Neural-network predictions for known or invented materials (not simulated directly):

FeGe2La5 (#55)
functional: ML-r2SCAN meta-GGA
longitudinal acoustic velocity: 3.50 km/s